Properties predicted by machine learning for known or invented materials

## C11H11BrO2S in Cc
ML-r²SCAN+rVV10 results
electron effective mass: 6 m_e

## In0.25Ga0.75As0.3125Sb0.6875/InP heterojunction, (001) orientation, at the in-plane lattice constant of InP
ML-HSE06+SOC results
remark: this method failed a lab check
electron barrier from the first layer into the second: -0.2 eV

## amorphous Co39Zr33Y28
ML-r2SCAN results
remark: a learned potential made the glass
formation energy: 0.0 eV/atom

## Cd2SiO4 (cadmium orthosilicate) in R-3
ML-r²SCAN+U results
remark: without LO-TO splitting
highest zone-center phonon: 962 cm-1

## BeSiAsP in Cc, Al-on-Be substitution
ML-r²SCAN with HSE06 band edges results
remark: further charges may be stable
transition level above valence band (+1/0): 1.6 eV

## pyromorphite (lead chlorophosphate), (21-30) surface
ML-r2SCAN results
ionization potential: 6.2 eV

## Be2AgGe4N7 in Pna21, neutral N vacancy defect, N-rich
ML-r2SCAN results
formation energy: 2.2 eV

## CaPdGa2 in Cmcm
ML-PBEsol+SOC results
resistivity at 300 K: 19 μΩ cm

## Hf(0001)/wurtzite-type GaN(11−20) stack
ML-r²SCAN+rVV10 results
remark: this method failed a lab check
work of separation: 3.5 J/m²

## Ni3Co3Se8 in R-3m
ML-r²SCAN+rVV10 results
bulk modulus: 100 GPa

## HfPd3 in I4/mmm
ML-r2SCAN results
bulk modulus: 193 GPa

## GeRu2SeS2 in Fmm2, native Ru interstitial
ML-r²SCAN with HSE06 band edges results
remark: further charges may be stable
transition level above valence band (+1/0): 0.7 eV

## a-ZrO2 covered by Zr3Ga
ML-r2SCAN results
remark: a learned potential made the glass; this method failed a lab check
effective work function: 3.7 eV

## KCoTeO6 in P312
ML-r²SCAN+U results
electron effective mass: 10 m_e

## Sr2CuUO6 in P21/c, (011) surface
ML-r²SCAN+U results
surface energy: 0.9 J/m2

## Zr4PtB6 in Cmmm
ML-r2SCAN results
formation energy: -1.0 eV/atom

## Li(110)/orthorhombic perovskite-type SrHfO3(001) stack
ML-r²SCAN+rVV10 with HSE06 band edges results
electron barrier: 0.9 eV

## GdSnO3 in F222
ML-PBEsol+U results
electronic permittivity: 5.3

## In0.375Ga0.625As0.8125P0.1875/In0.4375Al0.4375Ga0.125As0.0625P0.9375 on GaAs(001)
ML-HSE06+SOC results
remark: this method failed a lab check
hole barrier from the first layer into the second: 0.7 eV

## K3ReMoO8 in R3m
ML-r2SCAN results
electron effective mass: 19 m_e

## a-ZrO2 covered by Rh3Ca
ML-r2SCAN results
remark: a learned potential made the glass
unrelaxed work of separation: 2.7 J/m²

## Rb5AgHg3F14 in Cccm
ML-HSE06 results
estimated band gap: 1.6 eV

## Ca2PrSi4 in Immm, (011) surface
ML-r2SCAN results
adsorption energy of N by r2SCAN: -1.0 eV

## InVI2F in P4/mmm
ML-r²SCAN+U results
shear modulus: 16 GPa

## hexagonal PtSb(10-10) on a hexagonal YCuO2(10-10) substrate, lattice match 2
ML-r²SCAN+rVV10 with HSE06 band edges results
remark: this method failed a lab check
electron barrier: 2.4 eV

## GaGeSbSe in P3m1
ML-G0W0 with spin-orbit coupling results
estimated band gap: 0.8 eV

## V3Os4Al (110) surface in Im-3m
ML-r2SCAN results
work function: 4.9 eV

## NaMgCl3 in Pnma
ML-r2SCAN results
electronic permittivity by r2SCAN: 2.7

## TiNb2Rh3 in Pmmm, neutral Nb vacancy defect, Nb-rich
ML-r2SCAN results
formation energy: 2.1 eV

## Ca3WInAs5 in P-1, temperature: 300
ML-r2SCAN results
mean lattice thermal conductivity with one isotope of each element at 300 K by the Boltzmann equation in r2SCAN: 1.7 W/(m K)

## Y3Rh2Pd in P-1
ML-r2SCAN results
bulk modulus: 99 GPa

## Nb2CS2 contact to 1L TiS3
ML-r²SCAN+rVV10 with HSE06 band edges results
remark: this method failed a lab check
electron barrier: 0.8 eV